Estimates for ideal, clean interfaces

Crystal & Theory & Remark & Work of interfacial separation [J/m²] \\
\hline
fcc Cu (100) on top of tetragonal K$_{2}$HgO$_{2}$ (001) & ML-predicted r2SCAN+rVV10 & this method failed a lab check: work of separation & 0.42 \\
cubic ZrRu (110) on top of tetragonal ThOTe (001) & ML-predicted r2SCAN+rVV10 & this method failed a lab check: work of separation & 1.39 \\